These calculated values have been blurred a little, so none is exact

approximate HSE06 run on wurtzite GaN (P63mc), O_N substitutional defect with a single N interstitial as its nearest neighbour (remark: O_N–N_i(-2) has rearranged away from the named sites) finished: binding energy (positive if they attract) (O_N(+1) + N_i(-1) + 2 e⁻ → O_N–N_i(-2)) = 2.38 eV
approximate HSE06 run on silicon, In on Si's site next to Sb on Si's site finished: association energy for In_Si(-1) + Sb_Si(+1) → In_Si–Sb_Si(0) = 0.53 eV
approximate HSE run on 4H-CSi, complex of a C antisite on the Si site and substitutional vanadium on the Si site finished: pairing energy (neutral defects, positive if bound) = 0.54 eV
approximate HSE06 run on monoclinic HfO2, complex of substitutional La on the Hf sublattice and a Sr_Hf substitution finished: energy gain upon La_Hf(-1) + Sr_Hf(-2) → La_Hf–Sr_Hf(-3) = -0.75 eV
approximate HSE06 run on α-quartz SiO2, S_O substitution next to a K interstitial (remark: S_O–K_i(+2) is lower with its parts further apart) finished: complex binding energy, S_O(+1) + K_i(+1) → S_O–K_i(+2) = -1.55 eV
approximate HSE06 run on theta-Al2O3, nearest-neighbor pair of a hydrogen interstitial and hafnium substituting for aluminum finished: association energy for Hf_Al(-1) + H_i(-1) → Hf_Al–H_i(-2) = 0.3 eV
approximate HSE06 run on wurtzite ZnO, complex of Si substituting for Zn and a missing O atom finished: binding energy at E_F = the conduction band's bottom = -1.33 eV
approximate HSE06 run on monoclinic ZrO2 (P21/c), Mg on Zr's site next to Si on Zr's site (remark: the host may rearrange around Mg_Zr–Si_Zr(0)) finished: charge-neutral pair binding energy = 0.71 eV
approximate HSE06 run on HfZrO4 (Pc), complex of Al replacing a Hf atom and a Si atom occupying a Hf site, an ordered alloy finished: association energy for Al_Hf(0) + Si_Hf(0) → Al_Hf–Si_Hf(0) = 0.72 eV
approximate HSE06 run on β-Ga2O3, Zr_Ga-O_i complex finished: binding energy (Fermi level at mid-gap) = 0.51 eV
approximate HSE06 run on wurtzite AlN (P63mc), 1NN complex of substitutional Si on the Al site with Ti at a site normally held by Al finished: binding energy with the Fermi level at mid-gap = -0.57 eV